These calculated values have been blurred a little, so none is exact

When the nearest-neighbour configuration of Ca occupying one Zr site and substitutional Cl on the O site in monoclinic ZrO2 (P21/c) is calculated with approximate HSE06 (remark: the host may rearrange around Ca_Zr–Cl_O(+3); Ca_Zr–Cl_O(+3) may not be converged; the host may rearrange around Ca_Zr–Cl_O(+2); a lower state of Ca_Zr–Cl_O(+2) may be missing), the transition level for +3/+2 relative to the VBM is 0.52 eV.
We ran approximate HSE06 on calcium substituting for aluminum in α-Al2O3 and found that its transition level above valence band (+1/0) is 0.63 eV.
We ran approximate HSE06 on the As_Te substitutional defect paired with As at a site normally held by Te at nearest-neighbour distance in sphalerite-type CdTe (remark: a lower state of As_Te–As_Te(-1) may be missing) and found that its -1/-2 charge-state transition energy above the VBM is 0.92 eV.
We ran approximate HSE06 on the La_Zr substitutional defect adjacent to one Sr atom in place of a host Hf atom in HfZrO4 (Pc) (an ordered alloy) and found that its thermodynamic charge transition level (0/-1) from the valence band is 1 eV.